Values estimated by a neural network for materials that may not exist (not first-principles results).

Calculations on 39.1Al₂O₃–34.8P₂O₅–13.9ZrO₂–12.2SiO₂ glass (mol%) with ML-r2SCAN+rVV10 (remark: a learned potential made the glass) yield a formation energy of -2.91 eV/atom. With ML-r2SCAN+U and HSE06, we obtain for HoGaO3 [R-3] a static dielectric constant of 16.5. With ML-r²SCAN, we obtain for MgNb3V8In4 [R-3m] a plasma frequency of 1.61 eV. With ML-r2SCAN+rVV10 with HSE06 band edges, we obtain for AlSb (110) [F4̄3m] deposited on CuBSe₂ (101) [I4̄2d] a valence offset (film less substrate) of 0.26 eV. With ML-r2SCAN+rVV10, we obtain for orthorhombic Sr₂PdO [Cmcm] a predicted band gap of 0.00 eV. Calculations on CdTeSe3 [Pnma] with ML-r²SCAN yield an electronic permittivity by r2SCAN of 10.7. With ML-r2SCAN+rVV10, we obtain for monoclinic SiTeSe(100) surface [P2₁/c] (from the bulk band edges) an ionization potential of 5.62 eV. Calculations on interstitial H in TlInS2 [I-42d] (in the growth that favours it most) with ML-r2SCAN with HSE06 band edges (remark: further charges may be stable) yield a formation energy with Fermi level in mid gap of 1.15 eV. With ML-r²SCAN, we obtain for rhombohedral ScAsO₃ [R3m] (remark: without LO-TO splitting) a highest zone-center phonon frequency of 759 cm⁻¹. With ML-r2SCAN+rVV10, we obtain for CdBeSn2Sb4 [I-4] (remark: without LO-TO splitting) a highest zone-center phonon frequency of 437 cm⁻¹. With ML-DD-RSH-CAM, we obtain for F vacancy in KNaSnF6 [Pna21] (remark: further charges may be stable) a transition level above valence band (0/-1) of 9.34 eV. With ML-r2SCAN, quasi-harmonic to first order, we obtain for Sc5Zr5N4 [P-3m1] a mean linear thermal expansion at 300 K by r2SCAN of 7.2 10⁻⁶/K. With ML-HSE, we obtain for a C-for-N substitution (C_N) in tetragonal Ba₄PuN₅ [I4] (remark: further charges may be stable) a transition level above valence band (+1/0) of 0.65 eV. With ML-r²SCAN, we obtain for monoclinic LiSc₃O₃N [P2/m] a predicted band gap of 0.00 eV. With ML-r²SCAN, we obtain for tetragonal BaIn₄₀Cu₇ [P4/mmm] a resistivity at 300 K of 30.8 μΩ cm. With ML-r²SCAN, we obtain for trigonal MgAlIO₆ [P3̄1c] an electronic permittivity by r2SCAN of 3.34.